Estimated by a model fitted to DFT

estimated HSE06 gives Lu on the Hf site next to a V_Hf vacancy in monoclinic HfO2 (remark: shallow levels aren't counted) a transition level for -1/-3 relative to the VBM of 2.18 eV.
ML-predicted DFT-r2SCAN predicts that vacancy-mediated vanadium diffusion on the silicon sublattice in 3C-SiC (charge state -1) has a migration barrier of 4.45 eV.